1. Nb3Pt2 (P-3m1): ML-r2SCAN inverse volume compressibility 228 GPa
2. HoRbTe2 (R-3m, rhombohedral): ML-r2SCAN+rVV10 inverse volume compressibility 33 GPa
3. Ir6Mn5Pd11Y2 (P4/mmm, tetragonal): ML-r2SCAN inverse volume compressibility 180 GPa
4. AgF12Mn2Na3 (P42/mnm, tetragonal): ML-r2SCAN+U inverse volume compressibility 42 GPa
5. Hf5MgTa6 (Immm, orthorhombic): ML-r2SCAN inverse volume compressibility 136 GPa
6. AlFe2Pt3 (Cmmm, orthorhombic): ML-r2SCAN inverse volume compressibility 215 GPa
7. AgAu2Mg4Pd (R-3m, rhombohedral): ML-r2SCAN inverse volume compressibility 89 GPa
8. As4Ba14Si3Sn (Pm-3m, cubic): ML-r2SCAN inverse volume compressibility 26 GPa
9. Mg2Pt3O8 (R-3m): ML-r2SCAN inverse volume compressibility 126 GPa
10. Al3Cu2Zn (P63/mmc, hexagonal): ML-r2SCAN inverse volume compressibility 113 GPa
11. GeMo2Ti (Fm-3m, cubic): ML-r2SCAN inverse volume compressibility 212 GPa
12. La2In5Ga (Amm2): ML-r2SCAN inverse volume compressibility 56 GPa
13. Ir16Mg24PdRh7Sn24 (P3m1, trigonal): ML-r2SCAN inverse volume compressibility 111 GPa
14. LaAs3Ge2 (C2/m): ML-r2SCAN inverse volume compressibility 54 GPa
15. CdLaRbTe3 (Cmcm, orthorhombic): ML-r2SCAN+rVV10 inverse volume compressibility 19 GPa
16. Al16Ru7Zr6 (Fm-3m, cubic): ML-r2SCAN inverse volume compressibility 157 GPa